Within ML-r2SCAN+rVV10, Cr(110) on Ga2O3(0001) (corundum structure) (remark: this method failed a lab check) is found to have an interface separation energy of 1.8 J m⁻². Tc3Ag on amorphous ZrO2 was studied in ML-r2SCAN (remark: a learned potential made the glass), where its unrelaxed W_sep equals 1.2 J m⁻².